# Predictions of a model fitted to DFT for known or invented materials (not first-principles results)

crystal & space group & system & functional & remark & result \\
\hline
TeO$_{2}$(100) (paratellurite structure) covered by Al$_{3}$Sc(111) & - & - & ML-r2SCAN+rVV10 with HSE06 band edges & - & Schottky barrier Φ$_{n}$ 1.6 eV \\
triclinic Sn$_{2}$CS$_{2}$N$_{4}$ & P$\bar{1}$, no. 2 & - & ML-HSE06 & - & predicted electronic band gap 2.4 eV \\
ZrTaS$_{4}$ (2L) & - & - & ML-r2SCAN+rVV10 & this method failed a lab check & energy per unit area required to separate the layers 0.32 J/m2 \\
amorphous titanium bismuth tellurium aluminum oxide (Bi/(Ti+Bi+Te+Al) = 0.31, Te/(Ti+Bi+Te+Al) = 0.25, Al/(Ti+Bi+Te+Al) = 0.08) & - & - & ML-r²SCAN & a learned potential made the glass & static relative permittivity 25 \\
hexagonal PdSi$_{6}$Ga & P$\bar{6}$m2, no. 187 & - & ML-r²SCAN & - & predicted electronic band gap 0.0 eV \\
hexagonal Ba$_{2}$YZn$_{6}$ & P6/mmm, no. 191 & (20$\bar{2}$3) surface & ML-r²SCAN & - & specific surface energy 0.7 J/m2 \\
RbAlInBr7 & P-1 & - & ML-r2SCAN+rVV10 & - & m$_{h}$* 6 m_e \\
monoclinic MgBe$_{8}$P$_{6}$ & P2/c, no. 13 & calculated at 300 K & ML-r²SCAN & - & isotopically pure lattice thermal conductivity 8 W/m-K \\
Sc4PtGa3 & Im-3m & - & ML-r²SCAN & - & modulus of rigidity 41 GPa \\
Ba3Sr6Ca2La & P1 & - & ML-r²SCAN & - & plasma energy ħω_p 1.1 eV \\
monoclinic Ti$_{8}$C$_{3}$N$_{4}$ & C2/m, no. 12 & - & ML-r²SCAN & - & plasma energy ħω_p 3.6 eV \\
P63/mmc Li3As(0001) on I-42d ZnCN2(110) & - & - & ML-r2SCAN+rVV10 with HSE06 band edges & - & valence band offset of Li$_{3}$As with respect to ZnCN$_{2}$ 2.9 eV \\
tetragonal BaPt$_{2}$GaIn & P4/nmm, no. 129 & - & ML-r²SCAN & - & predicted electronic band gap 0.0 eV \\
orthorhombic Mg$_{2}$Sc$_{17}$Al$_{2}$Ir$_{6}$WO$_{41}$ & Pmmn, no. 59 & - & ML-r²SCAN & - & electron band mass 8 m_e \\
amorphous gallium lutetium lead oxide (Lu/(Ga+Lu+Pb) = 0.39, Pb/(Ga+Lu+Pb) = 0.13) & - & - & ML-r2SCAN+rVV10 & a learned potential made the glass & formation energy per atom -2.7 eV atom⁻¹ \\
Pm-3m BaSnO3(110) on P-4m2 AlGaAs2(100) [zincblende (110)] & - & - & ML-r2SCAN+rVV10 & this method failed a lab check & work per unit area to separate the interface into two free surfaces 2.0 J/m2 \\
monoclinic Ag$_{3}$VTe$_{4}$ & P2$_{1}$/c, no. 14 & - & ML-r2SCAN+rVV10 & - & bulk modulus K 23 GPa \\
BiAlSe3 & Cmc21 & - & ML-r2SCAN+rVV10 & - & ΔH$_{f}$ -0.7 eV atom⁻¹ \\
CaSc4Pt2CO5 & P63/mmc & (10-12) surface & ML-r²SCAN & - & E$_{vac}$ − E$_{F}$ 3.3 eV \\
interface between MgCu$_{2}$ and ZnTe(001) & - & - & ML-r2SCAN with HSE06 band edges & this method failed a lab check & Schottky barrier Φ$_{n}$ 0.9 eV \\
crystalline Ni$_{3}$W gate on a-Al$_{2}$O$_{3}$, with 2 O/nm² at the interface & - & - & ML-r²SCAN & a learned potential made the glass & unrelaxed work of separation 2.2 J/m2 \\
Sn(101)–monolayer PdS$_{2}$ interface & - & - & ML-r2SCAN+rVV10 with HSE06 band edges & this method failed a lab check & Schottky barrier Φ$_{n}$ 0.5 eV \\
amorphous aluminum silicon titanium oxide (Si/(Al+Si+Ti) = 0.29, Ti/(Al+Si+Ti) = 0.14) & - & - & ML-r2SCAN+rVV10 & a learned potential made the glass & formation energy per atom -3.1 eV atom⁻¹ \\
SrCaPb & P61 & at 300 K & ML-r²SCAN & - & isotopically pure lattice thermal conductivity 1.1 W/m-K \\
monoclinic RbLiF$_{2}$ & C2/c, no. 15 & (010) surface, from the bulk band edges & ML-HSE06 & - & VBM depth below vacuum 7.9 eV \\
cubic PaFe$_{4}$As$_{6}$P$_{6}$ & Im$\bar{3}$, no. 204 & O$_\text{P}$ & ML-DD-RSH-CAM & further charges may be stable & (0/+1) CTL above the VBM 0.3 eV \\
La2Au6In & P-3m1 & (01-12) surface & ML-r²SCAN & - & specific surface energy 0.8 J/m2 \\
orthorhombic RbOH·H$_{2}$O & Cmc2$_{1}$, no. 36 & N$_\text{O}$ & ML-r2SCAN with HSE06 band edges & further charges may be stable & (0/+1) CTL above the VBM 1.6 eV \\
monoclinic VPt & P2$_{1}$/m, no. 11 & - & ML-r²SCAN & - & plasma energy ħω_p 3.3 eV \\
a-W–Ge–Sb (23 at.% W, 42 at.% Ge and 35 at.% Sb) & - & - & ML-r²SCAN & a learned potential made the glass & static relative permittivity 25 \\
monoclinic Zr$_{5}$Se$_{11}$S$_{2}$ & P2$_{1}$/m, no. 11 & (10$\bar{1}$) surface, from the bulk band edges & ML-HSE06 & - & VBM depth below vacuum 5.5 eV \\
orthorhombic CaPtZnGa & Pnma, no. 62 & (001) surface & ML-RPBE & - & energy of hydrogen adsorption with the revised Perdew–Burke–Ernzerhof (RPBE) functional -0.2 eV \\